Estimated by a model fitted to DFT

With ML-predicted r2SCAN+rVV10, we obtain for Ce(111) on Pd2Si(11−21) (Fe2P structure) (remark: this method has passed no lab check, and failed one on pairs that react) a work of separation W_sep of 2.91 J/m².